A fitted model's guesses (not calculations)

Crystal & Symmetry & Theory & ε$_{2}$^inter(1.5 eV) \\
\hline
W$_{3}$Rh & I4/mmm & ML-DFT (r2SCAN) & 36.8 \\
ordered Ta$_{0.2}$Nb$_{0.8}$Mo & P4/mmm & ML-DFT (r2SCAN) & 24.3 \\
Ti9ZnAs2 & P4/mmm & ML-DFT (r2SCAN) & 29.6 \\
Co3GaO & Cmmm & ML-DFT (r2SCAN) & 26.3 \\
Cu$_{2}$PtIn & I4$_{1}$22 & ML-DFT (r2SCAN) & 12.8 \\
Ba$_{3}$Tc$_{7}$Ni$_{2}$ & R$\bar{3}$m & ML-DFT (r2SCAN) & 34.6 \\
Ba4Zr3Zn33Pt5 & Pmmm & ML-DFT (r2SCAN) & 27.8 \\
Mg$_{4}$InAg$_{3}$ & Pmmm & ML-DFT (r2SCAN) & 29.2 \\
Ag$_{2}$Ga$_{3}$Al$_{4}$ & C2/m & ML-DFT (r2SCAN) & 41.2 \\
Zr$_{5}$Zn$_{3}$ & P4/mmm & ML-DFT (r2SCAN) & 26.1 \\
LaC$_{2}$Ge$_{2}$ & P$\bar{3}$m1 & ML-DFT (r2SCAN) & 11.8 \\
N$_{3}$ZrRu$_{4}$ & P4/mmm & ML-DFT (r2SCAN) & 27.6 \\
Ca$_{2}$Hf$_{3}$Mn$_{3}$Zn$_{21}$Ag$_{4}$ & Pmmm & ML-DFT (r2SCAN) & 30.8 \\
Mg3ZrPd4 & Pmma & ML-DFT (r2SCAN) & 17.5 \\
Zr$_{8}$B$_{3}$Sb$_{2}$N$_{3}$ & P$\bar{3}$m1 & ML-DFT (r2SCAN) & 26.1 \\
Pd$_{12}$Pt$_{3}$Ge & P4/mmm & ML-DFT (r2SCAN) & 30.5 \\